These calculated values have been blurred a little, so none is exact

approximate HSE06 predicts that a pair made of a native O interstitial and a native O interstitial in α-quartz silicon dioxide has a pair binding energy for (O_i–O_i)[-2] formed from O_i[-1] + O_i[-1] (positive if bound) of 0.46 eV. approximate HSE06 predicts that Sr on Hf's site next to Sr on Hf's site in monoclinic HfO2 (space group P21/c) (remark: the host may rearrange around Sr_Hf–Sr_Hf(+1); a lower state of Sr_Hf–Sr_Hf(+1) may be missing; the host may rearrange around Sr_Hf(+1); the host may rearrange around Sr_Hf(0)) has a pair binding energy for (Sr_Hf–Sr_Hf)[+1] formed from Sr_Hf[0] + Sr_Hf[+1] (positive if bound) of 1.39 eV.